# Estimates from a network trained on simulations for real and hypothetical materials (not simulated directly)

With ML-r2SCAN+rVV10, we obtain for InTaO4(−111) (wolframite type) with an Al(001) overlayer an interfacial distance of 1.30 angstrom.
Calculations on Rb2KSbO2 (Pnnm, no. 58) with ML-r2SCAN+rVV10 yield a hole mass parallel to the c-axis of 4.3 m_0.
With ML-HSE06, we obtain for Mn2InF5 (P21) a high-frequency polarizability α∞ of 11.4 Å³ per formula unit.
Calculations on FeAgAl2 (Pm, no. 6) with ML-r²SCAN yield an unscreened free-carrier plasma energy ħω_p of 3.47 eV.